Machine-learning estimates, not calculations

ML-predicted DFT (r2SCAN) predicts that diffusion of Si-site Au via Si vacancies in 4H-SiC (1- charge state) has a migration barrier of 4.54 eV. ML-DFT (r2SCAN) gives Si_{i} migration in rutile TiO2 (2+ charge state) a migration barrier of 1.08 eV.